Predictions of a model fitted to DFT for materials that may not exist (not calculations):

[ML-r2SCAN] Ag4Rh2O4F5 in P4mm: compression modulus = 97 GPa